Q: What does ML-DFT-r2SCAN give for Zr<sub>6</sub>Be<sub>2</sub>AlSi<sub>3</sub> (#1)?
A: The elastic constant C<sub>33</sub> is 224 GPa.

Q: What does ML-DFT-r2SCAN give for Co<sub>16</sub>Ni<sub>3</sub>SnGePt (#47)?
A: The electronic density of states at the Fermi level N(E<sub>F</sub>) is 0.78 per eV per atom.

Task: estimate the ML-DFT-HSE06 result for Ag2YIO6 (P21/c).
Answer: predicted band gap in the presence of spin-orbit coupling 2.99 eV

Task: estimate the ML-r2SCAN shifted to the HSE06 gap result for Li<sub>3</sub>SbCl<sub>2</sub>F<sub>6</sub> (#12).
Answer: zero-frequency electronic birefringence Δn(0) 0.075